Within ML-r2SCAN+rVV10, a (010)-oriented surface of Nd3ScPb6AuBrO12 (space group Pna2_1, #33) (remark: 4f levels left out) is found to have an ionization potential (IP) of 5.25 eV.
ZrMoCr4 (space group F-43m) was studied in ML-r²SCAN, where its bulk modulus B equals 222 GPa.
Within an ML model of a dielectric-dependent hybrid + SOC, the interface of CaZrO3 with KTaO3 on KTaO3(001) (remark: this method failed a lab check) is found to have an electron barrier from the first layer into the second layer of -2.15 eV.
Ba4Mg2SeSO12 (space group P1, #1) (for T = 300 K) was studied in ML-r²SCAN, where its isotopically pure κ_ph equals 2.19 W/(m·K).
Ca4Cd3HgTe8 (space group C2) was studied in ML-r²SCAN, where its average electron effective mass equals 0.266 m₀.
a Ti3Pt5 contact to H-terminated diamond(110) was studied in ML-r²SCAN, where its areal energy density of the interface equals 1.02 J/m^2.
the interface of PbSnO3 with LaGa0.5Y0.5O3 on Ba0.5Sr0.5HfO3(001) was studied in an ML model of a dielectric-dependent hybrid + SOC (remark: this method failed a lab check), where its electron barrier from the first layer into the second layer equals 3.05 eV.
Within ML-r2SCAN with HSE06 band edges, F_O in yttrium copper oxide YCuO2 (space group R-3m, #166) (in the growth regime where the defect forms most readily) (remark: further charges may be stable) is found to have a defect formation enthalpy with the Fermi energy at midgap of 2.27 eV.